Estimates for ideal, clean interfaces

ML-r²SCAN+rVV10 gives C2/m CoGe(100) on R-3m B6As(10-11) (remark: this method failed a lab check: work of separation) a work of separation of 2.54 J/m².
ML-r²SCAN+rVV10 gives Ti$_3$AlC(110) on a Ta$_2$N(11$\bar{2}$$\bar{1}$) substrate a work of separation of 4.35 J/m².
ML-r²SCAN+rVV10 predicts that YSb(100) on a Bi$_2$OS$_2$(001) substrate (remark: this method failed a lab check: work of separation) has a work of separation of 0.65 J/m².
ML-r²SCAN+rVV10 predicts that ScRh$_3$(100) on a KI(100) substrate (remark: this method failed a lab check: work of separation) has a work of separation of 0.78 J/m².
ML-r²SCAN+rVV10 gives rhombohedral BaTiO$_3$(11$\bar{2}$0) on a PbZrO$_3$(001) substrate a work of separation of 1.2 J/m².
ML-r²SCAN+rVV10 gives Cmcm ScSi(111) on Fm-3m InTe(110) a work of separation of 1.31 J/m².
ML-r²SCAN+rVV10 gives Pm-3m TiRu(100) on I4/mmm Pt2Si(112) a work of separation of 4.08 J/m².
ML-r²SCAN+rVV10 predicts that NbSe$_3$(001) on an AgTaF$_6$(001) substrate (remark: this method failed a lab check: work of separation) has a work of separation of 0.48 J/m².